Compound  Theory  Remark  Energy of formation [eV/atom]
amorphous Si62Al38 oxynitride with 13% N  ML-r2SCAN+rVV10  a learned potential made the glass  -2.74
amorphous Nb44Hf38Ti18 oxide  ML-r2SCAN+rVV10  a learned potential made the glass  -3.24
a-H₁₅Ni₅₆O₇Ti₂₂ (mass density 2.348 g cm⁻³)  ML-r2SCAN+rVV10  a learned potential made the glass  -0.39
a-La₀.₄₈Y₀.₄₂Ba₀.₁OxNy (N/(N+O) = 0.2)  ML-r2SCAN+rVV10  a learned potential made the glass  -3.14
amorphous Ti54Te29Sn17 oxide  ML-r2SCAN+rVV10  a learned potential made the glass  -2.42
a-Y₀.₃₇Hf₀.₃₇Ge₀.₂₆O₁.₈₁₅  ML-r2SCAN+rVV10  a learned potential made the glass  -3.26
amorphous Al₂Co₁₀Fe₈₅Zn₃ alloy  ML-r2SCAN meta-GGA  a learned potential made the glass  0.09
a-In₀.₈₂W₀.₀₉Hf₀.₀₉O₁.₆₈  ML-r2SCAN+rVV10  a learned potential made the glass  -2.04